Within ML-r²SCAN, Ca4Sb6O19 (space group I23) is found to have a predicted derivative of the band gap with respect to ln V of -6.11 eV.
Within ML-r²SCAN, monoclinic In2PbK2O6 (space group C2/m, No. 12) is found to have a predicted derivative of the band gap with respect to ln V of -3.20 eV.
monoclinic AlSr3N3 (space group P2_1/c, No. 14) was studied in ML-r²SCAN, where its predicted derivative of the band gap with respect to ln V equals -6.15 eV.
orthorhombic W2CaO7 (space group Cmc2_1, No. 36) was studied in ML-r2SCAN+rVV10, where its predicted derivative of the band gap with respect to ln V equals 0.02 eV.
Within ML-r²SCAN, triclinic Tl2Ba7O6F8 (space group P1, No. 1) is found to have a predicted derivative of the band gap with respect to ln V of -1.55 eV.
Within ML-r²SCAN, rhombohedral Li3PS3 (space group R3c, No. 161) is found to have a predicted derivative of the band gap with respect to ln V of 1.06 eV.
triclinic BiB2TeBr3O3 (space group P-1, No. 2) was studied in ML-r²SCAN, where its predicted derivative of the band gap with respect to ln V equals 1.03 eV.
Within ML-r2SCAN+rVV10, B7H13N3O3 (space group P21) is found to have a predicted derivative of the band gap with respect to ln V of 0.27 eV.
tetragonal SnCa3S4 (space group P4/mmm, No. 123) was studied in ML-r2SCAN+rVV10, where its predicted derivative of the band gap with respect to ln V equals 3.30 eV.
Within ML-r²SCAN, monoclinic Sc2CuF8 (space group C2/m, No. 12) is found to have a predicted derivative of the band gap with respect to ln V of 1.04 eV.
DyZnPO (space group R-3m) was studied in ML-r²SCAN (remark: 4f levels left out), where its predicted derivative of the band gap with respect to ln V equals -1.56 eV.
Within ML-r²SCAN, YGaO3 (space group I4/mcm) is found to have a predicted derivative of the band gap with respect to ln V of -7.90 eV.
monoclinic SnNaF5 (space group C2/c, No. 15) was studied in ML-r²SCAN, where its predicted derivative of the band gap with respect to ln V equals -1.91 eV.
Within ML-r²SCAN, cubic Zn3BN3 (space group P2_13, No. 198) is found to have a predicted derivative of the band gap with respect to ln V of -2.67 eV.
Within ML-r2SCAN+U, cubic TmHO (space group F-43m, No. 216) (remark: 4f levels left out) is found to have a predicted derivative of the band gap with respect to ln V of -1.10 eV.
orthorhombic HfAl2CaO3N2 (space group P2_12_12_1, No. 19) was studied in ML-r²SCAN, where its predicted derivative of the band gap with respect to ln V equals -1.76 eV.
monoclinic SnZnCd2F8 (space group P2/m, No. 10) was studied in ML-r²SCAN, where its predicted derivative of the band gap with respect to ln V equals 0.75 eV.
monoclinic C2H4LiN5O5 (space group Cc, No. 9) was studied in ML-r2SCAN+rVV10, where its predicted derivative of the band gap with respect to ln V equals 0.82 eV.
Within ML-r²SCAN, Sr4AlGa7Si4S24 (space group P1) is found to have a predicted derivative of the band gap with respect to ln V of 0.31 eV.
cubic ErSr2SbO6 (space group Fm-3m, No. 225) was studied in ML-r²SCAN (remark: 4f levels left out), where its predicted derivative of the band gap with respect to ln V equals -10.50 eV.
Within ML-r2SCAN+rVV10, C3H6F4CuTa2O (space group P21/c) is found to have a predicted derivative of the band gap with respect to ln V of 0.28 eV.
rhombohedral SbCsTeSe2 (space group R3m, No. 160) was studied in ML-r2SCAN+rVV10, where its predicted derivative of the band gap with respect to ln V equals 1.10 eV.
Within ML-r²SCAN, trigonal Sr3SiGe2O9 (space group P-3m1, No. 164) is found to have a predicted derivative of the band gap with respect to ln V of -10.92 eV.
triclinic TlCI5 (space group P1, No. 1) was studied in ML-r2SCAN+U+rVV10, where its predicted derivative of the band gap with respect to ln V equals 2.39 eV.
Within ML-r²SCAN, tetragonal CrGaPdO6 (space group P4_2nm, No. 102) is found to have a predicted derivative of the band gap with respect to ln V of -0.80 eV.
orthorhombic SrCs2GeO4 (space group Pmn2_1, No. 31) was studied in ML-r²SCAN, where its predicted derivative of the band gap with respect to ln V equals -4.93 eV.
monoclinic Eu3Si2O7Cl3 (space group P2_1, No. 4) was studied in ML-r²SCAN, where its predicted derivative of the band gap with respect to ln V equals -1.44 eV.
BaCa2SbN (space group Pbcm) was studied in ML-r2SCAN+rVV10, where its predicted derivative of the band gap with respect to ln V equals 2.08 eV.
Within ML-r2SCAN+rVV10, monoclinic NbBaRbSe4 (space group P2_1/m, No. 11) is found to have a predicted derivative of the band gap with respect to ln V of 1.51 eV.
Within ML-r2SCAN+U, rhombohedral MgInCs2F6 (space group R-3, No. 148) is found to have a predicted derivative of the band gap with respect to ln V of -0.16 eV.
orthorhombic AlMnLaS3 (space group P2_12_12, No. 18) was studied in ML-r²SCAN, where its predicted derivative of the band gap with respect to ln V equals 1.70 eV.
monoclinic SrAsO2F (space group P2_1/m, No. 11) was studied in ML-r²SCAN, where its predicted derivative of the band gap with respect to ln V equals 2.06 eV.